Task: estimate the ML model of the study of adsorption in HSE06+D4 (starting from r2SCAN's structures) result for a PtNiTe3(10-17) slab (R-3m).
Answer: energy of adsorption of hydrogen from D4-corrected HSE06 0.04 eV